Surrogate-model predictions

4H-SiC in P63mc, Re on C's site next to Zn on Si's site / ML-estimated HSE06 / pair binding energy (n-type limit, EF = Ec, positive = bound) 1.27 eV
monoclinic HfO2 in P21/c, Na on Hf's site next to Si on O's site / surrogate HSE06 / pair binding energy (Na_Hf⁻³ + Si_O⁰ ⇌ (Na_Hf-Si_O)⁻³, positive = bound) 0.95 eV
wurtzite GaN, Ga-site Mo next to a N antisite on the Ga site / surrogate HSE06 / pair binding energy (EF = Ev + Eg/2, positive = bound) 1.04 eV